Estimated by a model fitted to DFT

P63/mmc CuS(0001) on P6/mmm LaCu2(10-10) by ML-r2SCAN+rVV10 -> work of separation 3.54 J/m²
TaB₂(101̄1)/Nb(100) interface by ML-r2SCAN+rVV10 -> work of separation 4.01 J/m²